| compound | symmetry | case | theory | remark | result |
|---|---|---|---|---|---|
| rhombohedral Sr3TeO6 | R-3, #148 | - | ML-hybrid DFT (HSE06) | - | ε_∞ 3.10 |
| amorphous SiO2/HfO2 with an oxide layer of 50% In and 50% Ta | - | - | ML-DFT (r2SCAN) | a learned potential made the glass; this method failed a lab check; the HfO2 is largely crystalline | threshold voltage shift ΔV_th -0.124 V |
| tetragonal LaAgSbF | P4/nmm, #129 | - | ML-DFT (r2SCAN) | - | electron effective mass 0.30 m_e |
| rhombohedral InGeSe | R-3m, #166 | P_{Se} defect | ML-r²SCAN+rVV10 with HSE06 band edges | further charges may be stable | (0/−) defect level above the top of the valence band 0.01 eV |